| Compound | Symmetry | Functional | ħω_p [eV] |
|---|---|---|---|
| Sn7Ga3 | C2/m | ML-r²SCAN | 7.62 |